Machine-learning estimates, not calculations

{"compound": "zircon (ZrSiO4)", "system": "lutetium–zinc complex (Lu_Si–Zn_Si)", "method": "surrogate HSE06", "remark": "shallow levels aren't counted", "(2+/+) charge transition level above the VBM [eV]": 0.26}
{"compound": "wurtzite AlN", "space_group": "P63mc", "system": "Ba on Al's site next to Sc on Al's site", "method": "surrogate HSE06", "remark": "shallow levels aren't counted", "(2+/+) charge transition level above the VBM [eV]": 0.11}
{"compound": "2H-WS2", "space_group": "P63/mmc", "system": "As on W's site next to Cd on W's site", "method": "surrogate HSE06", "remark": "shallow levels aren't counted", "(-/2-) charge transition level above the VBM [eV]": 0.77}
{"compound": "HfO2", "space_group": "Pca21", "system": "Lu on Hf's site next to S on O's site", "method": "surrogate HSE06", "remark": "shallow levels aren't counted", "(5+/3+) charge transition level above the VBM [eV]": 1.15}
{"compound": "4H-SiC", "space_group": "P63mc", "system": "H on Si's site next to Ti on Si's site", "method": "ML-predicted HSE06", "remark": "shallow levels aren't counted", "(0/-) charge transition level above the VBM [eV]": 0.28}
{"compound": "α-quartz SiO2", "space_group": "P3_221", "system": "arsenic–nitrogen complex (As_Si–N_i)", "method": "ML-estimated HSE06", "remark": "shallow levels aren't counted", "(3+/2+) charge transition level above the VBM [eV]": 0}
{"compound": "A-type La2O3", "system": "calcium–tellurium complex (Ca_La–Te_O)", "method": "ML-HSE06", "remark": "shallow levels aren't counted", "(+/-) charge transition level above the VBM [eV]": 2.11}
{"compound": "diamond (C)", "system": "tungsten–beryllium complex (W_C–Be_i)", "method": "ML-HSE06", "remark": "shallow levels aren't counted", "(0/-) charge transition level above the VBM [eV]": 4.68}
{"compound": "α-Al2O3", "space_group": "R-3c", "system": "fluorine–manganese complex (F_O–Mn_i)", "method": "estimated HSE06", "remark": "shallow levels aren't counted", "(2+/+) charge transition level above the VBM [eV]": 4.86}
{"compound": "cubic BN", "system": "oxygen–selenium complex (O_N–Se_N)", "method": "ML-estimated HSE06", "remark": "shallow levels aren't counted", "(2+/0) charge transition level above the VBM [eV]": 4.17}
{"compound": "β-Ga2O3", "space_group": "C2/m", "system": "cadmium–oxygen complex (Cd_Ga–O_i)", "method": "ML-estimated HSE06", "remark": "shallow levels aren't counted", "(2+/+) charge transition level above the VBM [eV]": 0.43}
{"compound": "cubic ZnS", "system": "silver–cobalt complex (Ag_Zn–Co_i)", "method": "ML-estimated HSE06", "remark": "shallow levels aren't counted", "(+/0) charge transition level above the VBM [eV]": 1.1}
{"compound": "m-ZrO2", "system": "silicon–hydrogen complex (Si_Zr–H_i)", "method": "ML-predicted HSE06", "remark": "shallow levels aren't counted", "(+/-) charge transition level above the VBM [eV]": 3.61}
{"compound": "hexagonal GeO2", "system": "aluminum–sulfur complex (Al_Ge–S_O)", "method": "ML-HSE06", "remark": "shallow levels aren't counted", "(4+/3+) charge transition level above the VBM [eV]": 0.31}
{"compound": "zinc blende InP", "system": "oxygen–antimony complex (O_P–Sb_In)", "method": "surrogate HSE06", "remark": "shallow levels aren't counted", "(3+/+) charge transition level above the VBM [eV]": 0.11}
{"compound": "zinc blende BAs", "system": "carbon–iodine complex (C_As–I_As)", "method": "surrogate HSE06", "remark": "shallow levels aren't counted", "(+/-) charge transition level above the VBM [eV]": 1.7}
{"compound": "zinc-blende GaSb", "space_group": "F-43m", "system": "vacancy of Sb next to interstitial Li", "method": "ML-HSE06", "remark": "shallow levels aren't counted", "(2+/0) charge transition level above the VBM [eV]": 0.19}
{"compound": "2H-WSe2", "space_group": "P6_3/mmc", "system": "fluorine–tungsten complex (F_Se–W_i)", "method": "surrogate HSE06", "remark": "shallow levels aren't counted", "(0/-) charge transition level above the VBM [eV]": 1.26}
{"compound": "diamond-cubic Ge", "space_group": "Fd-3m", "system": "bismuth–chlorine complex (Bi_Ge–Cl_Ge)", "method": "ML-predicted HSE06", "remark": "shallow levels aren't counted", "(0/-) charge transition level above the VBM [eV]": 0.7}
{"compound": "CuAu-I ordered InGaAs2", "space_group": "P-4m2", "system": "Al on In's site next to interstitial Mn, an ordered alloy", "method": "estimated HSE06", "remark": "shallow levels aren't counted", "(+/0) charge transition level above the VBM [eV]": 0.51}
{"compound": "HfZrO4", "space_group": "Pc", "system": "barium–scandium complex (Ba_Zr–Sc_Zr), ordered arrangement of the alloy atoms", "method": "estimated HSE06", "remark": "shallow levels aren't counted", "(-/3-) charge transition level above the VBM [eV]": 1.84}
{"compound": "wurtzite GaN", "system": "yttrium–chlorine complex (Y_Ga–Cl_i)", "method": "estimated HSE06", "remark": "shallow levels aren't counted", "(0/-) charge transition level above the VBM [eV]": 2.46}
{"compound": "bixbyite In2O3", "space_group": "Ia-3", "system": "magnesium–cobalt complex (Mg_In–Co_i)", "method": "ML-estimated HSE06", "remark": "shallow levels aren't counted", "(+/0) charge transition level above the VBM [eV]": 2.52}
{"compound": "cubic Sc2O3", "system": "molybdenum–niobium complex (Mo_Sc–Nb_Sc)", "method": "ML-predicted HSE06", "remark": "shallow levels aren't counted", "(2-/3-) charge transition level above the VBM [eV]": 5.63}
{"compound": "cubic Y2O3", "space_group": "Ia-3", "system": "magnesium–vacancy complex (Mg_Y–Va_O)", "method": "estimated HSE06", "remark": "shallow levels aren't counted", "(+/0) charge transition level above the VBM [eV]": 3.7}
{"compound": "β-Si3N4", "space_group": "P6_3/m", "system": "gallium–oxygen complex (Ga_N–O_i)", "method": "surrogate HSE06", "remark": "shallow levels aren't counted", "(2+/+) charge transition level above the VBM [eV]": 1.22}
{"compound": "tetragonal SrTiO3", "space_group": "I4/mcm", "system": "Cl on O's site next to Zn on Ti's site", "method": "surrogate HSE06", "remark": "shallow levels aren't counted", "(+/-) charge transition level above the VBM [eV]": 0.73}
{"compound": "InGaZnO4", "space_group": "P2/m", "system": "In on O's site next to Sr on Ga's site, an ordered alloy", "method": "estimated HSE06", "remark": "shallow levels aren't counted", "(4+/2+) charge transition level above the VBM [eV]": 1.44}
{"compound": "diamond cubic Si", "space_group": "Fd-3m", "system": "carbon in an interstitial position adjacent to vanadium in an interstitial position", "method": "estimated HSE06", "remark": "shallow levels aren't counted", "(0/-) charge transition level above the VBM [eV]": 1.06}
{"compound": "zinc blende GaAs", "space_group": "F-43m", "system": "copper–titanium complex (Cu_Ga–Ti_Ga)", "method": "estimated HSE06", "remark": "shallow levels aren't counted", "(0/-) charge transition level above the VBM [eV]": 0.22}
{"compound": "2H-MoS2", "space_group": "P63/mmc", "system": "Lu on Mo's site next to Re on Mo's site", "method": "ML-predicted HSE06", "remark": "shallow levels aren't counted", "(0/-) charge transition level above the VBM [eV]": 1.41}
{"compound": "fluorite CaF2", "system": "sodium–copper complex (Na_Ca–Cu_i)", "method": "ML-predicted HSE06", "remark": "shallow levels aren't counted", "(0/2-) charge transition level above the VBM [eV]": 8.37}